Properties predicted by machine learning for materials that may not exist (not first-principles results).

monolayer α-In₂Se₃ (octahedral indium down)/titanium(101̄1) by ML-r2SCAN+rVV10 with HSE06 band edges (remark: this method failed a lab check) → n-SBH 0.1 eV
monolayer ZrS2 on ZrSiTe by ML-r2SCAN+rVV10 with HSE06 band edges (remark: this method failed a lab check) → n-SBH 0.3 eV
monolayer hafnium disulfide/ruthenium aluminide (110) by ML-r2SCAN+rVV10 with HSE06 band edges (remark: this method failed a lab check) → n-SBH 0.5 eV
monolayer tin diselenide/platinum(100) by ML-r2SCAN+rVV10 with HSE06 band edges (remark: this method failed a lab check) → n-SBH 0.2 eV
monolayer molybdenum disulfide/copper(100) by ML-r2SCAN+rVV10 with HSE06 band edges (remark: this method failed a lab check) → n-SBH 0.6 eV
monolayer platinum disulfide/nickel monoaluminide (110) by ML-r2SCAN+rVV10 with HSE06 band edges (remark: this method failed a lab check) → n-SBH 1.2 eV
monolayer gallium(II) sulfide/zirconium silicon selenide by ML-r2SCAN+rVV10 with HSE06 band edges (remark: this method failed a lab check) → n-SBH 1.4 eV
monolayer tin monosulfide/vanadium nitride (100) by ML-r2SCAN+rVV10 with HSE06 band edges (remark: this method failed a lab check) → n-SBH 0.6 eV
monolayer bismuth selenide/Ta₂Se by ML-r2SCAN+rVV10 with HSE06 band edges (remark: this method failed a lab check) → n-SBH -0.8 eV
monolayer platinum disulfide/silver(111) by ML-r2SCAN+rVV10 with HSE06 band edges (remark: this method failed a lab check) → n-SBH 0.8 eV
monolayer MoSi2N4 on Zn(10-10) by ML-r2SCAN+rVV10 with HSE06 band edges (remark: this method failed a lab check) → n-SBH 0.6 eV
monolayer hafnium diselenide/zirconium nitride (100) by ML-r2SCAN+rVV10 with HSE06 band edges (remark: this method failed a lab check) → n-SBH 0.1 eV